At the ML-r2SCAN+U level, Li$_{2}$GaMoO$_{4}$ (P2/c, No. 13) shows a bulk modulus B$_{0}$ of 130 GPa.

At the ML-HSE06 level, Mg$_{30}$TiS$_{32}$ (P$\bar{4}$3m, No. 215) shows an estimated VBM–CBM gap of 3.16 eV.

At the ML-r2SCAN level, Sc$_{4}$SnAsTe$_{2}$ (P2/m, No. 10) shows a bulk modulus B$_{0}$ of 71 GPa.

At the ML-r2SCAN level, Sr$_{2}$MgZn$_{3}$In$_{4}$ (P$\bar{4}$m2, No. 115) shows a bulk modulus B$_{0}$ of 47.5 GPa.

At the ML-r2SCAN+rVV10 level, cubic lithium chloride (100) with a triclinic In$_{4}$Sn$_{3}$O$_{12}$(001) overlayer (remark: this method failed a lab check) shows a work of separation of 0.77 J/m2.

According to ML-r2SCAN with HSE06 band edges, ScCu2Ga on AlN(000-1) (remark: this method failed a lab check) has a Schottky barrier Φ$_{n}$ of 1.57 eV.

According to ML-r2SCAN+rVV10, Mn$_{3}$Al$_{2}$Si$_{4}$ (I4/mmm, No. 139) has an estimated VBM–CBM gap of 0.00 eV.

According to ML-r2SCAN+rVV10, C$_{10}$H$_{8}$N$_{4}$O$_{2}$ (P$\bar{1}$, No. 2) has an enthalpy of formation of -0.06 eV/atom.

According to ML-r2SCAN and r2SCAN+rVV10, LuOBr (Pmmn, No. 59) has a low-frequency dielectric constant of 8.9.

At the ML-r2SCAN level, amorphous strontium-barium-carbon-hydrogen (18 at.% Sr, 12 at.% Ba, 41 at.% C and 29 at.% H, ρ = 2.359 g/cm³) (remark: a learned potential made the glass) shows a static dielectric constant of 13.2.

According to ML-HSE06, LiCrHf$_{2}$O$_{6}$ (C2/c, No. 15) has a clamped-ion dielectric permittivity ε(∞) of 4.03.

At the ML-HSE06 level, the Mg$_{2}$HgSe$_{3}$ (1 3 0) surface (Imm2, No. 44) (from the bulk band edges) shows an IP of 6.53 eV.

At the ML-r2SCAN level, IrRhInAl$_{4}$ (P4/mmm, No. 123) shows a shear modulus G of 56 GPa.

According to ML-r2SCAN+rVV10 with HSE06 band edges, the cubic barium fluoride (111)/rhombohedral alumina(0001) interface has a barrier height for holes going from BaF$_{2}$ to Al$_{2}$O$_{3}$ of -2.10 eV.

At the ML-r2SCAN+rVV10 level, Ga(010) on HfO2(−111) (baddeleyite structure) (remark: this method failed a lab check) shows a work of separation of 0.85 J/m2.

According to ML-r2SCAN, the cobalt–tellurium anti-site defect pair in CoTeP (P4/nmm, No. 129) (charge: 0) has a ΔE for site exchange of a nearby atom pair of 4.39 eV.